| compound | symmetry | case | theory | remark | result |
|---|---|---|---|---|---|
| Ba12Sn6Zr5TiO36 | C2/m | - | ML-DFT-r2SCAN | - | static dielectric constant 32 |
| Sc3Zr2MnC6 | C2/m | - | ML-DFT-r2SCAN | - | plasma frequency 2.9 eV |
| TbAlGe | Cmcm | neutral vacant germanium site, Ge-rich | ML-DFT-r2SCAN | - | formation energy 2.2 eV |
| Fr2Pd3S4 | Fmmm | - | ML-r2SCAN+rVV10 | - | formation energy -0.9 eV/atom |
| Y6NiRu | Pmc21 | - | ML-DFT-r2SCAN | - | plasma frequency 1.6 eV |
| Pm-3m AuZn (110) contact to P4/mmm TlAlF4 (001) | - | - | ML-r2SCAN+rVV10 with HSE06 band edges | this method failed a lab check | electron barrier 2.5 eV |
| amorphous magnesium-antimony-selenium (12 at.% Mg, 13 at.% Sb and 75 at.% Se) | - | - | ML-r2SCAN+D3 | a learned potential made the glass | formation energy -0.2 eV/atom |
| Ba8Hg7CdTe16 | P-1 | - | ML-HSEsol | - | formation energy -1.1 eV/atom |
| (131) PuSi2 surface | Fddd | - | ML-DFT-r2SCAN | - | adsorption energy of OOH by r2SCAN 2.1 eV |
| PbSnO3 | R3m | - | ML-r2SCANh | without LO-TO splitting | highest zone-center phonon 685 cm-1 |
| junction between InxGa1−xAs (x = 0.8125) and GaAs1−xSbx (x = 0.5625) grown on In0.375Al0.625As(001) | - | - | ML-HSE06 + spin-orbit coupling | this method failed a lab check | electron barrier from the first layer into the second 0.7 eV |
| amorphous Al2O3–Cd3Mo interface, with 7 interfacial O atoms per nm² | - | - | ML-DFT-r2SCAN | a learned potential made the glass; this method failed a lab check | effective work function 5.0 eV |
| (101) BaSr2AlO4F surface | I4/mcm | from the bulk band edges | ML-DFT-HSE06 | - | ionization potential 6.1 eV |
| Mn2Co4AlSi | I41/amd | - | ML-DFT-r2SCAN | - | predicted band gap 0.0 eV |
| Fm-3m Fe3Si (111) contact to Pnma NdScO3 (100) | - | - | ML-r2SCAN+rVV10 with HSE06 band edges | this method failed a lab check; 4f levels left out | electron barrier 2.1 eV |
| Al2Si2O7 | Fd-3m | aluminum antisite on the silicon site | ML-r2SCAN with HSE06 band edges | further charges may be stable | transition level above valence band (0/-1) 1.3 eV |
| R-3m AgScO2 (0001)/Fd-3m Si (110) stack, coincidence cell 3 | - | - | ML-r2SCAN+rVV10 with HSE06 band edges | - | valence offset (film less substrate) -1.0 eV |
| Al2Zr5Hf3 | R-3m | - | ML-DFT-r2SCAN | - | resistivity at 300 K 84 μΩ cm |
| C20H14ClNO2 | P-1 | - | ML-r2SCAN+rVV10 | - | bulk modulus 13 GPa |
| FrBr4F | C2/c | - | ML-r2SCAN+rVV10 | - | electron effective mass 1.1 m_e |
| amorphous SiO2/HfO2 gate stack with 75% Y–25% Be oxide dipole layer | - | - | ML-DFT-r2SCAN | a learned potential made the glass; this method failed a lab check; the HfO2 is largely crystalline | threshold shift -0.30 V |
| B2AsN | I-42d | interstitial N | ML-r2SCAN+rVV10 with HSE06 band edges | further charges may be stable | transition level above valence band (+1/0) 0.4 eV |
| 2L-VOF3 | - | - | ML-r2SCAN+rVV10 | this method failed a lab check | work of separation 0.23 J/m² |
| (130) BaLaAuO3 surface | Cmcm | from the bulk band edges | ML-DFT-HSE06 | - | ionization potential 4.7 eV |
| In0.0625Al0.9375As/Al0.6875Ga0.3125As on In0.75Al0.25As(001) | - | - | ML-HSE06 + spin-orbit coupling | this method failed a lab check | hole barrier from the first layer into the second -0.2 eV |
| K2CaO2 | C2221 | - | ML-G0W0 with spin-orbit coupling | - | predicted band gap 4.7 eV |
| Co | Fm-3m | dilute In impurity | ML-DFT-r2SCAN | - | heat of solution from its element 1.0 eV |
| Ag2HgGeSe4 | I-4 | neutral Se vacancy, Se-rich | ML-DFT-r2SCAN | - | formation energy 1.5 eV |
| (011) DyGaPd surface | Pnma | - | ML-DFT-r2SCAN | - | work function 3.2 eV |
| 6H-SiC (0001) covered by HfN | - | - | ML-r2SCAN with HSE06 band edges | this method failed a lab check | electron barrier 1.1 eV |
| Na2CaBi2Np4O15 | Cmc21 | - | ML-DFT-r2SCAN | - | shear modulus 44 GPa |
| amorphous gallium-arsenic-antimony-selenium (15 at.% Ga, 31 at.% As, 27 at.% Sb and 27 at.% Se) | - | - | ML-DFT-r2SCAN | a learned potential made the glass | static dielectric constant 25 |